Surrogate-model predictions

We ran estimated HSE06 on Sr on Si's site next to a vacancy of Zr in zircon, ZrSiO4 and found that its complex binding energy for total charge -5 is 0.41 eV.
We ran ML-HSE06 on a nearest-neighbor pair of an As_i interstitial and Te in place of one As atom in cubic GaAs and found that its pair binding energy at total charge +2 is -0.38 eV.